{"formula": "non-crystalline SiO₂-MgO-Y₂O₃-B₂O₃ (19.6 mol% MgO, 4.9 mol% Y₂O₃ and 3.8 mol% B₂O₃, balance SiO₂)", "xc": "ML-r2SCAN+rVV10", "remark": "a learned potential made the glass", "Young's modulus E [GPa]": 74}
{"formula": "non-crystalline In₂O₃-SnO₂-Al₂O₃ (30.8 mol% In₂O₃ and 9.1 mol% Al₂O₃, balance SnO₂)", "xc": "ML-r2SCAN+rVV10", "remark": "a learned potential made the glass", "Young's modulus E [GPa]": 121}
{"formula": "amorphous Pb67Sn33 oxide", "xc": "ML-r2SCAN+rVV10", "remark": "a learned potential made the glass", "Young's modulus E [GPa]": 41}
{"formula": "amorphous Si51N28B8C13 at 2.808 g/cm³", "xc": "ML-r2SCAN+rVV10", "remark": "a learned potential made the glass", "Young's modulus E [GPa]": 223}
{"formula": "non-crystalline Hf₅₅Si₄₅", "xc": "ML-r2SCAN", "remark": "a learned potential made the glass; the modulus is about 15% above a fully relaxed glass's", "Young's modulus E [GPa]": 155}
{"formula": "a-Co₈₂Mo₁₃B₅", "xc": "ML-r2SCAN", "remark": "a learned potential made the glass; the modulus is about 15% above a fully relaxed glass's", "Young's modulus E [GPa]": 164}
{"formula": "amorphous W80Ti13Hf7 oxide", "xc": "ML-r2SCAN+rVV10", "remark": "a learned potential made the glass", "Young's modulus E [GPa]": 43}
{"formula": "non-crystalline Y₂O₃-SrO-Al₂O₃ (27.9 mol% Y₂O₃ and 19.1 mol% Al₂O₃, balance SrO)", "xc": "ML-r2SCAN+rVV10", "remark": "a learned potential made the glass", "Young's modulus E [GPa]": 83}